Estimates, from a fitted model

ML-estimated band-gap energy [eV]
Cu₀.₀₆Zn₀.₉₄O, 3.07
Na₅SbO₄, 3.17
BaMg₁.₉₄Zn₀.₀₆P₂, 1.85
NiI0.6Cl1.4, 2.65
O13Ru3V2Zr, 0.79
Al₀.₀₁In₀.₉₉Sb, 0.21
CdGeN₂, 2.24
CsLi₀.₁₉W₁.₈₁O₆, 3.45
SrAg₂GeSe₄, 1.38
In₆Ni₃GeS₁₄, 1.49
Rb₀.₀₅K₀.₉₅Ti₂BiO₆, 3.30
Mo₀.₇₈W₀.₂₂O₃, 2.71
Ge₀.₁S₂C₀.₉, 3.57
Nd2AlN3, 2.41
Li₃CdGeAs₃, 1.12
Ge₇Ni₄S₁₆, 1.27